Machine-learning estimates, not calculations

HfO2 (space group Pca21), Pd migration by the interstitial mechanism, polar orthorhombic, charge +4
functional: surrogate DFT-r2SCAN
migration barrier: 2.91 eV

zinc monoselenide, tellurium interstitial migration, q=0
functional: estimated DFT-HSE06
migration barrier: 0.7 eV

carbon (space group Fd3̄m, #227), lithium–vacancy complex (Liᵢ–V_C)
functional: ML-DFT-HSE06
remark: shallow levels aren't counted
Ec − ε(+/0): 4.51 eV

germanium, sodium–beryllium complex (Naᵢ–Beᵢ)
functional: ML-predicted DFT-HSE06
binding energy Eb (positive means attraction) for (Beᵢ–Naᵢ)⁺ formed from Beᵢ⁰ + Naᵢ⁺: 0.46 eV

aluminium arsenide, zirconium–gallium complex (Zr_Al–Ga_Al)
functional: ML-estimated DFT-HSE06
binding energy Eb (positive means attraction) for (Ga_Al–Zr_Al)⁰ formed from Ga_Al⁰ + Zr_Al⁰: 0.05 eV

4H-SiC (space group P63mc), Sn on C's site next to vanadium (V, which isn't a vacancy) on Si's site
functional: ML-predicted DFT-HSE06
binding energy Eb (positive means attraction) for (Sn_C–vanadium_Si)⁺ formed from Sn_C⁰ + vanadium_Si⁺: 1.28 eV

gallium mononitride, vacancy–molybdenum complex (V_Ga–Mo_Ga)
functional: estimated DFT-HSE06
binding energy Eb (positive means attraction) for (Mo_Ga–V_Ga)⁺ formed from Mo_Ga²⁺ + V_Ga⁻: 2.41 eV

beta-trisilicon tetranitride (space group P6₃/m, #176), lithium–iron complex (Li_Si–Fe_Si)
functional: ML-estimated DFT-HSE06
remark: shallow levels aren't counted
ε(2-/3-) − Ev: 2.51 eV

indium gallium zinc oxide (space group P2/m, #10), manganese–magnesium complex (Mnᵢ–Mg_Ga), compositionally ordered alloy
functional: estimated DFT-HSE06
remark: shallow levels aren't counted
ε(2+/+) − Ev: 1.48 eV

zinc monoxide, nickel interstitial migration, q=+3
functional: surrogate DFT-r2SCAN
migration barrier: 0.91 eV

cubic zinc monosulfide, oxygen–indium complex (O_S–In_Zn)
functional: ML-DFT-HSE06
binding energy Eb (positive means attraction) for (In_Zn–O_S)⁰ formed from In_Zn⁰ + O_S⁰: 0.4 eV

alpha-aluminum(III) oxide, fluorine–antimony complex (Fᵢ–Sb_Al)
functional: ML-DFT-HSE06
binding energy Eb (positive means attraction) for EF at midgap: 1.25 eV

tin(II) oxide (space group P4/nmm, #129), zirconium interstitial migration, tetragonal, q=+3
functional: ML-predicted DFT-r2SCAN
migration barrier: 1.17 eV

hafnium(IV) silicate (space group I4₁/amd, #141), niobium–lutetium complex (Nb_Hf–Lu_Si)
functional: estimated DFT-HSE06
binding energy Eb (positive means attraction) for (Lu_Si–Nb_Hf)⁻ formed from Lu_Si⁻ + Nb_Hf⁰: 0.34 eV

β-Ga2O3 (space group C2/m), Hf on Ga's site next to P on O's site
functional: ML-estimated DFT-HSE06
binding energy Eb (positive means attraction) for (Hf_Ga–P_O)⁰ formed from Hf_Ga⁺ + P_O⁻: 0.08 eV

zinc-blende GaAs (space group F-43m), Ga on As's site next to Mg on Ga's site
functional: surrogate DFT-HSE06
binding energy Eb (positive means attraction) for (Ga_As–Mg_Ga)⁰ formed from Ga_As⁺ + Mg_Ga⁻: 0.71 eV